ML estimates for materials that may not exist.

## Sr6Ca23Sb (Fm-3m)
ML-r2SCAN meta-GGA results
bulk modulus B: 16 GPa